ML estimates

- a-As0.58Te0.42: ML-r²SCAN+rVV10 (remark: a learned potential made the glass) material density 5.3 g/cm^3
- amorphous Nb58Ge28Y14 oxide: ML-r²SCAN+rVV10 (remark: a learned potential made the glass) material density 4.4 g/cm^3
- amorphous Y42Ge32Te26: ML-r²SCAN+rVV10 (remark: a learned potential made the glass) material density 5.4 g/cm^3
- a-Nb0.48Bi0.33Ti0.19O2.08: ML-r²SCAN+rVV10 (remark: a learned potential made the glass) material density 5.9 g/cm^3